Estimates, from a fitted model

# ML-estimated Debye θ [K]; ML-estimated total thermal conductivity [W m⁻¹ K⁻¹]; ML-estimated average atomic volume [Å³]
Pb0.9Sn0.1Se0.7Te0.3: 180, 1.02, 30.0
SnCuLi: 310, 50, 16.93
SbS2: 220, 2.02, 23.6
Ta0.5Nb0.5AlB: 550, 33.6, 12.37
MnAs0.9293P0.0387: 300, 7.5, 16.89
Ba2YCo4O8: 350, 2.40, 13.95
Au2Co: 210, 51, 15.07
IrNbTi [No. 229]: 370, 19.5, 15.89
CoWN2: 470, 32.8, 9.86
Fe0.5Mn0.5Sb2S4 [Pnma]: 240, 1.20, 22.3
Ir2Ge2Au: 220, 10.6, 15.86
Er3Si5: 390, 13.9, 18.60
Ge3In4: 200, 11.9, 25.0
PtSe0.01Te1.99: 210, 16.9, 24.4
Pd20Nd3As6: 230, 15.3, 16.52
VAsRu: 350, 10.2, 14.75